These calculated values have been blurred a little, so none is exact.

In approximate r²SCAN+rVV10, the work of separation W_sep associated with cubic Co(111) on a cubic ThP(100) substrate is 2.04 J/m2.
Approximate DFT (r2SCAN) | the complex formed by a carbon-for-oxygen substitution and a fluorine-for-oxygen substitution in ferroelectric orthorhombic hafnium oxide | E_bind for C_{O}^{0} + F_{O}^{+} -> (C_{O}-F_{O})^{+} (> 0 is attractive) | 0.5 eV
Turning to Pnma Cr3C2(001) on I4/mmm Ba4Sb2O(101) (remark: this method failed a lab check: a barrier's change between two metals on one substrate), the approximate r²SCAN+rVV10 with HSE06 band edges electron injection barrier amounts to -0.08 eV.
Applied to the Mo0.5W0.5Te2/PtSeS vdW heterojunction, approximate r²SCAN+rVV10 with HSE06 band edges gives the CBO (top layer − the bottom layer) as about 0.90 eV.
The short answer is that the approximate hybrid DFT (HSE06) metastable E_CBM - E(2+/3+) for Hf on Al's site next to N on O's site in α-Al2O3 (R-3c) is 7.9 eV.
Q: What is the approximate DFT (r2SCAN) E_rel of an interstitial in the GaAs interior vs. the main interface site for interstitial oxygen at the interface of GaAs grown on (001)-oriented germanium (1.55×10¹⁴ per cm²) (remark: a nearly equal site gives another shift)? A: about 0.5 eV.
The short answer is that the approximate hybrid DFT (HSE06) metastable E(2-/-) - E_VBM for the complex formed by a calcium-for-aluminum substitution and a lithium-for-aluminum substitution in aluminum nitride is about 1.3 eV.
Estimated segregation energy from bulk Si for As in place of Ge or Si at the interface of Si0.75Ge0.25 on Si(001) (0.84×10¹⁴ per cm²) (remark: the alloy is an ordered stand-in) (approximate DFT (r2SCAN)): 0.00 eV.
The predicted E(0/+) - E_VBM for the complex formed by a silicon-on-carbon antisite and a silicon-on-carbon antisite in 4H-silicon carbide (P63mc), using approximate DFT (r2SCAN), is about 0.61 eV.
Q: What is the approximate r²SCAN (VASP, relaxed) segregation energy E_seg from the bulk for P substituting for Si in the amorphous Ti0.50(Si,Ge)0.50 contact film on Si0.5Ge0.5 (site 16 with 3 Ti, 1 Ge and 4 Si neighbors, wide sample 10)? A: -1.3 eV.
The approximate hybrid DFT (HSE06) number for the E_bind for neutral pair from neutral constituents (> 0 is attractive) of the complex formed by a barium-for-hafnium substitution and a magnesium-for-hafnium substitution in monoclinic hafnium oxide (remark: the host may rearrange around Ba_Hf–Mg_Hf(0); the host may rearrange around Ba_Hf(0)) is about 2.05 eV.
Checked the approximate r²SCAN with HSE06 band edges hole injection barrier for the IrO2/GaAs(110) interface (remark: this method failed a lab check: a barrier's change between two contacts on one III–V crystal; this method failed a lab check: a barrier's change between two nitrides or other such compounds on Si or Ge) and got 1.24 eV.
Within approximate DFT (r2SCAN), the Gibbs energy of GB segregation for calcium in aluminum at 550 K comes to about -1.21 eV.
The entry for indium in molybdenum at 750 K records the approximate DFT (r2SCAN) Gibbs energy of GB segregation as -1.00 eV.
The approximate hybrid DFT (HSE06) prediction for the E_bind for E_F at the VBM (> 0 is attractive) of Au on Si's site next to a vacancy of Si in diamond cubic Si (Fd-3m) is about 2.6 eV.
